ML-r2SCAN+rVV10 predicts that an orthorhombic ordered Cs0.5Li0.5SbS2(110) slab [Imma] has an E_surf of 0.26 J m-2.